Predictions of a model fitted to DFT (not first-principles results)

Calculations on RhTe on BP(001) with ML-DFT-r2SCAN yield an interfacial energy γ of 0.63 J/m^2.
Calculations on Zn2Sr2As3 (C2/m, no. 12) with ML-r²SCAN+rVV10 yield an effective mass (holes) of 0.38 m0.